Machine-learning estimates, not calculations

[surrogate HSE06] crystalline InGaZnO4, with Ga and Zn ordered in rows, nearest-neighbor pair of a vacancy on the Ga site and a P atom occupying an O site (remark: shallow levels aren't counted): ε(+1/0) above the valence band maximum = 2.51 eV
[ML-predicted HSE06] β-Ga2O3, Hf occupying one Ga site immediately neighbouring a single Co interstitial (remark: shallow levels aren't counted): thermodynamic charge transition level (+3/+2) from the valence band = 2.09 eV
[estimated HSE06] θ-Al2O3, Hf on Al's site next to In on Al's site (remark: shallow levels aren't counted): transition level above valence band (+1/-1) = 5.5 eV
[ML-estimated HSE06] diamond, nearest-neighbor pair of a fluorine atom at an interstitial site and fluorine replacing a carbon atom (remark: shallow levels aren't counted): transition level above valence band (+2/+1) = 1.01 eV
[estimated HSE06] cubic In2O3, complex of Be at a site normally held by In and Ca on the In sublattice at nearest-neighbour separation (remark: shallow levels aren't counted): +1/0 level relative to the VBM = 0.75 eV
[ML-predicted HSE06] zinc-blende GaAs, S_As-Co_i complex (remark: shallow levels aren't counted): +2/0 level, VBM-referenced = 1.15 eV
[surrogate HSE06] monoclinic HfO2, Br on the O site paired with W in place of one Hf atom (remark: shallow levels aren't counted): (+1/0) level measured from the valence band maximum = 4.36 eV
[ML-estimated HSE06] 2H-MoS2 in P63/mmc, nearest-neighbour configuration of the In_Mo substitutional defect and the H interstitial (remark: shallow levels aren't counted): thermodynamic 0/-1 level above the valence band = 0.03 eV
[estimated HSE06] wurtzite GaN, substitutional Na on the Ga site adjacent to substitutional In on the Ga site (remark: shallow levels aren't counted): +1/0 ionization level above the VBM = 0.11 eV
[ML-HSE06] silicon, Ag on Si's site next to Pd on Si's site (remark: shallow levels aren't counted): 0/-1 level, VBM-referenced = 0.62 eV
[ML-HSE06] bulk 2H-WSe2, Zr on W's site next to Zr on W's site (remark: shallow levels aren't counted): transition level above valence band (-2/-3) = 1.24 eV
[ML-predicted HSE06] α-quartz SiO2 in P3221, Cd_Si-C_i complex (remark: shallow levels aren't counted): location of ε(+2/+1) above the valence band edge = 0.29 eV
[ML-predicted HSE06] β-SiC, Cl-on-C substitution in the first coordination shell of one O atom in place of a host C atom (remark: shallow levels aren't counted): +5/+3 level, VBM-referenced = 0.39 eV
[ML-HSE06] bulk 2H-WS2, Ga_W-V_S pair (remark: shallow levels aren't counted): -1/-2 ionization level above the VBM = 0.56 eV
[ML-HSE06] tetragonal SrTiO3, Fe on Ti's site next to Ta on Ti's site (remark: shallow levels aren't counted): ε(+3/+2) referenced to the valence band edge = 0.35 eV
[estimated HSE06] alpha-quartz GeO2 in P3121, single Co interstitial paired with a single Ge vacancy at nearest-neighbour distance (remark: shallow levels aren't counted): 0/-1 ionization level above the VBM = 3.56 eV
[ML-predicted HSE06] HfZrO4 in Pc, extra, interstitial oxygen atom beside copper at a zirconium site, an ordered alloy (remark: shallow levels aren't counted): -4/-5 level, VBM-referenced = 3.37 eV
[ML-HSE06] zincite (ZnO), Ag occupying one Zn site paired with an interstitial Cr atom at nearest-neighbour distance (remark: shallow levels aren't counted): +3/+2 thermodynamic level (from VBM) = 0.03 eV
[estimated HSE06] β-Si3N4, first-neighbour pair formed by the Fe_Si substitutional defect and a single Sc atom replacing Si (remark: shallow levels aren't counted): (-1/-2) level measured from the valence band maximum = 1.95 eV
[ML-predicted HSE06] bulk hexagonal BN, Ni atom occupying a B site beside Mg replacing a B atom (remark: shallow levels aren't counted): transition level above valence band (+1/0) = 1.18 eV
[surrogate HSE06] MgO in Fm-3m, Ti at a Mg site paired with an extra, interstitial Mn atom (remark: shallow levels aren't counted): transition level for +2/+1 relative to the VBM = 3.9 eV
[estimated HSE06] fluorite CaF2, complex of interstitial lithium and a lithium interstitial (remark: shallow levels aren't counted): +2/0 charge-state transition energy above the VBM = 8.15 eV
[ML-HSE06] HfSiO4 in I41/amd, molybdenum atom occupying a hafnium site beside boron on the silicon site (remark: shallow levels aren't counted): ε(0/-1) above the valence band maximum = 3.72 eV
[ML-HSE06] Cu2O in Pn-3m, Cu vacancy directly beside the N-on-O substitution (remark: shallow levels aren't counted): ε(+1/0) − E_V = 0.59 eV
[estimated HSE06] zinc-blende InP, manganese atom at an interstitial site beside oxygen replacing a phosphorus atom (remark: shallow levels aren't counted): ε(+2/+1) − E_V = 0.56 eV
[ML-estimated HSE06] monoclinic ZrO2 in P21/c, Sc on Zr's site next to interstitial Co (remark: shallow levels aren't counted): +1/0 level, VBM-referenced = 2.95 eV
[ML-predicted HSE06] wurtzite AlN in P63mc, Y replacing an Al atom beside Sc on the Al site (remark: shallow levels aren't counted): E(0/-1) − E_VBM = 5.48 eV
[surrogate HSE06] rutile SnO2 in P42/mnm, one Sr atom in place of a host Sn atom directly beside the Mg-on-Sn substitution (remark: shallow levels aren't counted): thermodynamic charge transition level (-3/-4) from the valence band = 2.68 eV
[ML-predicted HSE06] hexagonal La2O3 in P-3m1, interstitial Cr and the P-on-La substitution on neighbouring sites (remark: shallow levels aren't counted): ε(+3/+2) above the valence band maximum = 3.17 eV
[ML-estimated HSE06] diamond-cubic Ge in Fd-3m, O at a site normally held by Ge directly beside the Ru-on-Ge substitution (remark: shallow levels aren't counted): thermodynamic 0/-1 level above the valence band = 0.73 eV
[ML-predicted HSE06] bixbyite Y2O3, Sc occupying one Y site next to the B-on-Y substitution (remark: shallow levels aren't counted): ε(+2/+1) above the valence band maximum = 0.67 eV